{"formula": "zinc selenide (110) (F-43m)/gadolinium aluminate (110) (Pnma) heterojunction, fit 3", "xc": "ML-r2SCAN+rVV10 with HSE06 band edges", "remark": "4f levels left out", "barrier height for holes going from ZnSe to GdAlO3 [eV]": 2.7}
{"formula": "silver sulfate (011) (Fddd)/gallium nitride (0001)A (P63mc) heterojunction", "xc": "ML-r2SCAN+rVV10 with HSE06 band edges", "barrier height for holes going from Ag2SO4 to GaN [eV]": -0.1}